## Cs2KNbTe4 [I-42m]
ML-r2SCAN+rVV10 results
effective mass of holes: 1.07 m_0

## amorphous Sb25Bi14Se61
ML-r2SCAN+rVV10 results
remark: a learned potential made the glass
E-modulus: 20.8 GPa

## PdCr3 [Pmmn], (010) slab
ML-r2SCAN meta-GGA results
workfunction: 4.37 eV

## Fr5Dy2TlBr6NO3 [P1]
ML-r2SCAN meta-GGA results
ε_elec from r2SCAN: 3.33

## SrZn13 [Fm-3c], neutral zinc vacancy defect (v_Zn), Zn-rich
ML-r2SCAN meta-GGA results
defect formation energy: 0.65 eV

## Ir3Ag7 [I-43m]
ML-r2SCAN meta-GGA results
shear modulus μ: 45.6 GPa

## amorphous Bi0.5Pb0.33Al0.17O1.335
ML-r2SCAN+rVV10 results
remark: a learned potential made the glass
density (d): 7.70 g/cm³

## AgFeCr2O8 [P-3m1]
ML-r2SCAN+U results
remark: without LO-TO splitting
ω_max(Γ): 1007 cm⁻¹